Ti4SnSb (P-6m2) was studied in ML-r²SCAN, where its imaginary part of the dielectric constant due to interband transitions at 1.25 eV equals 33. Within ML-r²SCAN, CrNi2Cu (P4/mmm, no. 123) is found to have an estimated Eg (with SOC) of 0.0 eV. Within ML-r²SCAN, GaGdO3 (Pna2_1, no. 33) (at a temperature of 300 K) is found to have a frequency at 50% cumulative lattice thermal conductivity of 50 1/cm. amorphous Ni69B24W7 was studied in ML-r²SCAN (remark: a learned potential made the glass), where its CN_avg equals 12. Within ML-r²SCAN, YGa3Al (R-3c) is found to have a reflectance at 450 nm of 67 %. lanthanum oxide nitrate (P2_1/c, no. 14) was studied in ML-HSE06, where its estimated direct gap Eg^dir equals 4.9 eV. Within ML-r²SCAN+rVV10 shifted to the HSE06 gap, Cs2KCaCl5 (P4/mmm, no. 123) is found to have a direct optical absorption coefficient α at λ = 589 nm of 0 per μm. Sr3SeO2 (P-3m1, no. 164) was studied in ML-r²SCAN+rVV10 and r²SCAN, where its wavenumber ν̃ of the most intense IR line equals 242 1/cm. a-Al29.8Sr7.7Zn5.1O57.4 was studied in ML-r²SCAN+rVV10 (remark: a learned potential made the glass), where its average number of nearest neighbors per cation equals 4.7. LiYO2 (P21/c) (at 300 K) was studied in ML-r²SCAN, where its percentage of the inverse lifetime of heat-carrying phonons due to four-phonon collisions equals 6. Nd3SnN (Pm-3m, no. 221) was studied in ML-r²SCAN, where its total DOS at the Fermi energy equals 0.55 per eV per atom. Within ML-r²SCAN with HSE06's shift, amorphous Hf41Y29Si24La6 oxide (remark: a learned potential made the glass; this method failed a lab check) is found to have a RI at 633 nm of 1.92. Within ML-r²SCAN, Ba4SeF3 (I4/mmm, no. 139) is found to have a visible light transmittance of a 10 nm film of 91 %. BaFeZrO5 (C2/c, no. 15) was studied in ML-r²SCAN+U, where its estimated aV (lowest direct gap) equals -1.2 eV. Within ML-r²SCAN, RbNdNb2O7 (P4/mmm, no. 123) is found to have an in-plane (ab) hole effective mass of 1.9 m0. Within ML-r²SCAN, Sr4CoSi3 (P-1, no. 2) is found to have a bulk modulus (K) of 40 GPa. Within ML-r²SCAN, CsTc(TeO4)2 (P-1, no. 2) is found to have a bulk modulus (K) of 20 GPa. ScZr2Fe (Imm2, no. 44) was studied in ML-r²SCAN, where its resistivity–mean free path product (ρλ) equals 18 ×10⁻¹⁶ Ω m². WSbSi4 (P4/mmm) was studied in ML-r²SCAN, where its reflectance at 550 nm equals 47 %. A vacant Sn site in CaSnS2 (R-3m, no. 166) (in the growth environment that most promotes this defect) was studied in ML-r²SCAN+rVV10 with HSE06 band edges (remark: further charges may be stable), where its formation energy at the VBM for charge state -1 equals 0.9 eV. Within ML-r²SCAN, Nb2Ni3B (P6_3/mmc, no. 194) is found to have an imaginary part of the dielectric constant due to interband transitions at 2 eV of 28. Sr3Cu2NiSe3F3 (I-4m2, no. 119) was studied in ML-r²SCAN, where its vibrational Helmholtz free energy at 100 K equals 24 meV/atom. Within ML-r²SCAN+U+rVV10, MoBr2Cl (Pmmn, no. 59) is found to have a first-moment Debye temperature of 291 K. Sc4InGaCu6Pd4 (P3, no. 143) was studied in ML-r²SCAN, where its DOS(EF) equals 0.53 per eV per atom. IrSiSe (Pmn2_1, no. 31) was studied in ML-r²SCAN shifted to the HSE06 gap, where its ideal PCE at 0.5 μm absorber thickness (direct transitions only) equals 21 %. Within ML-r²SCAN+U, rubidium hyperoxide (C2/m, no. 12) is found to have a centroid of the phonon DOS of 256 1/cm. Sr2Pd3InGe4 (P-4m2, no. 115) was studied in ML-r²SCAN, where its small-sphere absorption in water over the 700–1350 nm range equals 6.4 μm²/μm³. Mg3SmRhO6 (R-3c) (at 300 K) was studied in ML-r²SCAN, where its median heat-carrier MFP equals 12 nm. Within ML-r²SCAN shifted to the HSE06 gap, Na2HAt (P4/nmm, no. 129) is found to have a Vd of 17. Within ML-r²SCAN, Zn2RuPt (Pmc21) is found to have a small-sphere absorption in water over the 700–1350 nm range of 4.1 μm²/μm³. Within ML-r²SCAN, ThNb6Zn11Fe5Mo (Fmm2, no. 42) is found to have an ωp,max of 2.3 eV. Within ML-r²SCAN, Y2Cu3AgSi4 (P-4m2) is found to have a universal anisotropy index A^U of 0.23.